Approximate values from a learned model for known or invented materials:

SrAlAsS4 (Pnma, no. 62) by ML-r2SCAN+rVV10 => Debye temperature from the mean phonon frequency 421 K
ordered GaAs0.25Sb0.75 (Cmmm, no. 65) by ML-r²SCAN => Debye temperature from the mean phonon frequency 268 K
La2ZnHgO6 (P21/c) by ML-r2SCAN+U => Debye temperature from the mean phonon frequency 502 K
thallium copper oxide TlCuO (I4/mmm, no. 139) by ML-r2SCAN+rVV10 => Debye temperature from the mean phonon frequency 377 K
scandium gold germanide ScAuGe (P63mc, no. 186) by ML-r²SCAN => Debye temperature from the mean phonon frequency 285 K
BeCdGe2As4 (I-4) by ML-r²SCAN => Debye temperature from the mean phonon frequency 394 K
TlZn8Co15S32 (R-3m) by ML-r2SCAN+rVV10 => Debye temperature from the mean phonon frequency 514 K
TaOI2 (C2, no. 5) by ML-r2SCAN+rVV10 => Debye temperature from the mean phonon frequency 363 K
BaNb2O3(PO4)2 (R-3c, no. 167) by ML-r²SCAN => Debye temperature from the mean phonon frequency 852 K
BaB2O4 (P21/c, no. 14) by ML-r²SCAN => Debye temperature from the mean phonon frequency 1086 K
MgScUAgAs4 (I-42d, no. 122) by ML-r2SCAN+rVV10 => Debye temperature from the mean phonon frequency 291 K
magnesium cadmium bromide MgCd2Br6 (Pm, no. 6) by ML-r2SCAN+rVV10 => Debye temperature from the mean phonon frequency 225 K
Nd2SmZrCl9F4 (P2/c, no. 13) by ML-r²SCAN => Debye temperature from the mean phonon frequency 361 K
Cu3Sb18Te20S10 (Cmcm, no. 63) by ML-r2SCAN+rVV10 => Debye temperature from the mean phonon frequency 225 K
lithium lutetium fluoride LiLuF4 (I41/a, no. 88) by ML-r²SCAN => Debye temperature from the mean phonon frequency 562 K
HfGe3O8 (I-42m, no. 121) by ML-r²SCAN => Debye temperature from the mean phonon frequency 816 K
strontium bismuth oxide Sr4Bi6O13 (Amm2, no. 38) by ML-r²SCAN => Debye temperature from the mean phonon frequency 480 K
BaYbFe4O7 (P21) by ML-r2SCAN+U => Debye temperature from the mean phonon frequency 570 K
NaNdP4O12 (P21/c, no. 14) by ML-r²SCAN => Debye temperature from the mean phonon frequency 982 K
barium zirconium platinum oxide Ba4ZrPt3O12 (R-3m, no. 166) by ML-r²SCAN => Debye temperature from the mean phonon frequency 600 K
Ba2La3Si2O8F5 (Pba2, no. 32) by ML-r²SCAN => Debye temperature from the mean phonon frequency 629 K
LaIn4Ag3C6O21 (P312, no. 149) by ML-r²SCAN => Debye temperature from the mean phonon frequency 960 K
titanium molybdenum sulfide Ti7Mo3S13 (Pnma, no. 62) by ML-r²SCAN => Debye temperature from the mean phonon frequency 486 K
copper platinum fluoride CuPt2F12 (P-1, no. 2) by ML-r2SCAN+rVV10 => Debye temperature from the mean phonon frequency 588 K